Machine-learning estimates for known or invented materials (not simulated directly).

Calculations on Zn2CuNi8Si12P (space group #216) with ML-PBEsol yield an estimated band gap of 0.00 eV.

Calculations on Ba diffusing interstitially in Ba3MgS4 (space group #215) (ion charge: 2, path: the easiest) with ML-r2SCAN+rVV10 on a learned potential's paths yield a migration barrier of 0.73 eV.

Calculations on glassy Ca–W–Zr–O (29.9 at.% Ca, 7 at.% W, 4.1 at.% Zr and 59 at.% O) with ML-r2SCAN (remark: a learned potential made the glass) yield a static dielectric constant of 14.5.

With ML-r2SCAN+U, we obtain for Ca3Cr3Ga4O16 (space group #2) an electron effective mass of 6.3 m_e.

Calculations on Bi2Ba2S5 (space group #12) with ML-r2SCAN+rVV10 (remark: without LO-TO splitting) yield a highest zone-center phonon of 281 cm-1.

With ML-r2SCAN+rVV10 with HSE06 band edges, we obtain for monoclinic BaBiO3(10-1) deposited on hexagonal MoS2(0001), coincidence cell 2 a valence offset (film less substrate) of 0.39 eV.

With ML-HSE06, we obtain for KNbO2 (space group Cm) an estimated band gap of 1.69 eV.

Calculations on Pu3Te2S2 (space group #12) with ML-r2SCAN yield a shear modulus of 25.9 GPa.

Calculations on Zn4NaP3 (space group #166) with ML-HSE06 yield an estimated band gap of 1.19 eV.

Calculations on Pt3LaS (space group #107) with ML-r2SCAN yield a plasma frequency of 3.52 eV.

With ML-r2SCAN with HSE06 band edges, we obtain for a LaS contact to InP(110) (remark: this method failed a lab check) an electron barrier of 0.30 eV.

Calculations on amorphous Si59La28Ta13 oxynitride with 39% N with an ML model of a learned potential yield a density of 4.77 g/cm³.

Calculations on KAlSi2Sb2As2 (space group P21) with ML-r2SCAN yield an estimated band gap of 0.99 eV.

With ML-HSE06, we obtain for Ti4Mn6Ge3Pt3Au (space group #162) an estimated band gap of 0.00 eV.

Calculations on CdMg3O4 (space group #65) with ML-r2SCANh yield an estimated band gap of 3.89 eV.

Calculations on a HfW2 contact to 6H-SiC(000-1) with ML-r2SCAN with HSE06 band edges (remark: this method failed a lab check) yield an electron barrier of 1.34 eV.